Output of a DFT surrogate for known or invented materials.

ML-r2SCAN meta-GGA run on Y₂ScInS₆ [R3] finished: effective mass of a hole (m*_h) = 1.3 mₑ